{"compound": "CaGa2O4", "space_group": "Ama2", "method": "ML-r2SCAN+U", "vibrational free energy (50 K) [meV/atom]": 66}
{"compound": "HgCu2SiSeS3", "space_group": "Cm, no. 8", "method": "ML-r²SCAN", "vibrational free energy (50 K) [meV/atom]": 37}
{"compound": "GdRbP4O12", "space_group": "C2/c, no. 15", "method": "ML-r²SCAN", "vibrational free energy (50 K) [meV/atom]": 94}
{"compound": "TaCrSe4S", "space_group": "P2_1/m, no. 11", "method": "ML-r2SCAN+rVV10", "vibrational free energy (50 K) [meV/atom]": 33}